A machine-learned model estimated all of the following values to approximate the stated functional; they are not calculations or measurements. Some random noise has been added.

We consider an interface holding 12.1 atoms of Cl per square nanometre between Cu(111) and rock salt-type ZrC(001) (remark: this method has passed no lab check, and failed one on pairs that react), for which the ML-estimated r2SCAN+rVV10 work of adhesion (energy per area to part the interface into relaxed surfaces, leaving the impurity where the energy is lower) is about 2.1 J/m2.
For the interfacial work of separation for a layer of Mg(0001) on a substrate of baddeleyite-type HfO2(-111) with 4.6 N atoms per square nanometre sandwiched between them (remark: not checked against measurements), the ML-estimated r2SCAN value is 1.76 J/m².
Going by ML-estimated r2SCAN, the bulk-to-interface segregation energy for the HfRh/Ge(001) heterointerface hosting the Ag interstitial (remark: an idealized interface) should be -1.4 eV.
Note on Pb(111) on Pb-ended PbTiO3(100) (tetragonal perovskite structure) with an amount of H equivalent to 0.88 ML where the two meet (remark: not checked against measurements): work of separation after relaxation with ML-estimated r2SCAN is 0.01 J/m2.
